* H1 O3 Ta1 (P1, triclinic): ML-r²SCAN ΔE to next CB 0.5 eV
* C16H2Cl2I10N4 (P-1, triclinic): ML-r2SCAN+rVV10 ΔE to next CB 0.6 eV
* Au1 Ba1 Sb1 Sr1 (F-43m, cubic): ML-r2SCAN+rVV10 ΔE to next CB 0.8 eV
* C6H13N3O11P2Mn2 (P-1, triclinic): ML-r2SCAN+rVV10 ΔE to next CB 0.1 eV